Surrogate-model predictions for possibly hypothetical materials (not simulated directly):

ML-r2SCAN meta-GGA run on hexagonal Al3Ca3Sn2Zn (space group No. 189), neutral Sn vacancy (V_Sn), Sn-rich regime finished: formation energy = 1.54 eV
ML-HSE06 + spin-orbit coupling run on AlAs0.8125Sb0.1875/ZnTe on InP(001) (remark: this method failed a lab check) finished: hole barrier from the first layer into the second = -0.24 eV
ML-r2SCAN meta-GGA run on TiSn(BO3)2 (space group I4) finished: electronic permittivity by r2SCAN = 4.51
ML-HSE06 + spin-orbit coupling run on Hg0.5Zn0.5S–In0.0625Al0.9375As heterointerface (substrate: GaAs(001)) (remark: this method failed a lab check) finished: hole barrier from the first layer into the second = -0.63 eV
ML-RPBE run on trigonal Ti7Tm2 (space group No. 164), (0001) surface finished: adsorption energy of H by RPBE = -0.93 eV
ML-r2SCAN meta-GGA run on tetragonal GeMn4Ru2Si (space group No. 115) finished: formation energy = -0.31 eV/atom
ML-r2SCAN+rVV10 run on rhombohedral AsGa7P6 (space group No. 146) finished: bulk modulus = 88 GPa
ML-r2SCAN with hybrid band edges run on interface between Si0.8Nb0.2O2.1 and Si (remark: a learned potential made the glass; this method failed a lab check) finished: electron barrier = 1.57 eV
ML-r2SCAN+rVV10 run on film of CoSn2(101) (I4/mcm) on TiO2(100) (P4_2/mnm) (remark: this method failed a lab check) finished: work of separation = 0.48 J/m²
ML-r2SCAN meta-GGA run on tetragonal BaPPtZn2 (space group No. 107) finished: formation energy = -0.74 eV/atom
ML-r2SCAN meta-GGA run on tetragonal CuNiTi4 (space group No. 123) finished: formation energy = -0.20 eV/atom
ML-r2SCAN+U run on orthorhombic Ca2MoO4 (space group No. 61) finished: bulk modulus = 139 GPa
ML-r2SCAN meta-GGA run on orthorhombic Cu4NdSi2 (space group No. 65) finished: plasma frequency = 6.01 eV
ML-r2SCAN meta-GGA run on monoclinic As4FeMn (space group No. 10), (001) surface finished: surface energy = 1.02 J/m2
ML-r2SCAN, quasi-harmonic to first order run on monoclinic Li2CaSiO4 (lithium calcium silicate) (space group No. 5) finished: mean linear thermal expansion at 300 K by r2SCAN = 14.2 10⁻⁶/K
ML-HSE06 + spin-orbit coupling run on In0.375Ga0.625As0.125Sb0.875–In0.375Al0.625As0.75P0.25 heterointerface (substrate: GaSb(001)) (remark: this method failed a lab check) finished: electron barrier from the first layer into the second = 0.18 eV